{"formula": "PdAgFe", "sg": "C2/m", "xc": "ML-r²SCAN", "lowest plasma frequency [eV]": 5.51}
{"formula": "Fe₄Cu₂Pd", "sg": "I4/mmm", "xc": "ML-r²SCAN", "reflectance (650 nm) [%]": 61.3}
{"formula": "IrTlCs₂F₆", "sg": "Fm-3m", "xc": "ML-r²SCAN", "density [g/cm³]": 6.53}
{"formula": "Au₂CuO₄", "sg": "I4₁/a", "xc": "ML-r²SCAN+U", "magnetisation [T]": 0.007}
{"formula": "RuB₂(110)/RuAl(110) interface", "xc": "ML-r²SCAN+rVV10", "spacing [Å]": 1.75}
{"formula": "InAlZnO₄", "sg": "Imma", "case": "evaluated at temperature T = 300 K", "xc": "ML-r²SCAN+U", "lattice thermal conductivity (c) [W/(m K)]": 15.9}
{"formula": "Ga₃Pd₂RuNi₃", "sg": "P-62m", "xc": "ML-r²SCAN", "lowest plasma frequency [eV]": 3.17}
{"formula": "InSc₁₆Zr₈Mg₇", "sg": "P4/mmm", "xc": "ML-r²SCAN", "Poisson ratio": 0.261}